Machine-learning estimates, not calculations

| Crystal | Theory | Remark | Result |
|---|---|---|---|
| I4/mcm Ta2B(001) on Pnnm FeAs2(101) | ML-predicted r²SCAN+rVV10 | this method failed a lab check: work of separation | separation work 4.42 J/m2 |
| PrPt$_2$ (111) (Fd$\bar{3}$m) deposited on GaAs (110) (F$\bar{4}$3m) | ML-predicted r²SCAN+rVV10 | this method failed a lab check: work of separation | separation work 2.01 J/m2 |
| Pd$_3$Te$_2$ (021) (Cmcm) deposited on AuSn (10$\bar{1}$0) (P6$_3$/mmc) | ML-predicted r²SCAN+rVV10 | - | separation work 1.66 J/m2 |
| ScAl$_3$ (111) (Pm$\bar{3}$m) deposited on AuSn$_4$ (001) (Ccce) | ML-predicted r²SCAN+rVV10 | - | separation work 1.38 J/m2 |
| TiAl (101)/HfSi (111) interface | ML-predicted r²SCAN+rVV10 | this method has passed no lab check, and failed one on pairs that react | ideal work of separation (W$_{sep}$) 3.08 J/m2 |
| Pt (111)/NiSi$_2$ (110) interface | ML-predicted r²SCAN+rVV10 | this method has passed no lab check, and failed one on pairs that react | ideal work of separation (W$_{sep}$) 4.19 J/m2 |
| SrMg (110) (Pm$\bar{3}$m) deposited on PrOBr (001) (P4/nmm) | ML-predicted r²SCAN+rVV10 | this method failed a lab check: work of separation | separation work 0.33 J/m2 |
| P4/mbm Ta3B2(110) on Fm-3m K2Se(110) | ML-predicted r²SCAN+rVV10 | this method failed a lab check: work of separation | separation work 1.04 J/m2 |
| Cr$_2$AlC (0001) (P6$_3$/mmc) deposited on Ca (100) (Fm$\bar{3}$m) | ML-predicted r²SCAN+rVV10 | - | separation work 2.26 J/m2 |
| NdAlO$_3$ (01$\bar{1}$2) (R$\bar{3}$c) deposited on K$_3$OI (100) (Pm$\bar{3}$m) | ML-predicted r²SCAN+rVV10 | - | separation work 1.84 J/m2 |
| RbLaSe$_2$ (0001) (R$\bar{3}$m) deposited on GaO$_2$H (100) (Pnma) | ML-predicted r²SCAN+rVV10 | - | separation work 0.23 J/m2 |
| Ta$_3$AlC$_2$ (0001) (P6$_3$/mmc) deposited on PtSe$_2$ (0001) (P$\bar{3}$m1) | ML-predicted r²SCAN+rVV10 | - | separation work 2.33 J/m2 |
| Fm-3m Co2FeAl(111) on F-43m InP(111)B | ML-predicted r²SCAN+rVV10 | this method failed a lab check: work of separation | separation work 3.54 J/m2 |
| WC (10$\bar{1}$0) (P$\bar{6}$m2) deposited on Nb$_2$B$_3$ (010) (Cmcm) | ML-predicted r²SCAN+rVV10 | - | separation work 5.07 J/m2 |
| SrN$_2$O$_6$ (100) (Pa$\bar{3}$) deposited on Si (100) (Fd$\bar{3}$m) | ML-predicted r²SCAN+rVV10 | - | separation work 2.06 J/m2 |
| YRh$_2$ (100) (Fd$\bar{3}$m) deposited on CaGa$_2$As$_2$ (10$\bar{1}$4) (R$\bar{3}$m) | ML-predicted r²SCAN+rVV10 | this method failed a lab check: work of separation | separation work 2.22 J/m2 |